Machine-learning estimates, not calculations

Crystal; Functional; Remark; Work of separation [J/m^2]
Ta2Ni(101) [I4/mcm] covered by AuZn(100) [Pm-3m]; ML-r²SCAN+rVV10; -; 3.96
Ga(010) on Ta2O5(100) (B-type pentoxide structure); ML-r²SCAN+rVV10; this method failed a lab check: a work of adhesion's change between two substrates; 0.67
Pm-3m TbZn(110) on P2/c ZnWO4(010); ML-r²SCAN+rVV10; this method failed a lab check: work of separation; 1.99
BaTiO3(100) [P4mm] covered by AlF3(11-20) [R-3c]; ML-r²SCAN+rVV10; -; 0.82
Cmcm CaAg(001) on Pnma NiSi(001); ML-r²SCAN+rVV10; -; 2.19
Im-3m V(110) on Fddd TiGe2(001); ML-r²SCAN+rVV10; -; 4.62
LaCu2(10-11) [P6/mmm] covered by Cu(111) [Fm-3m]; ML-r²SCAN+rVV10; -; 2.64
Pnma SrNbO3(010) on Fddd Ag2SO4(011); ML-r²SCAN+rVV10; this method failed a lab check: work of separation; 1.72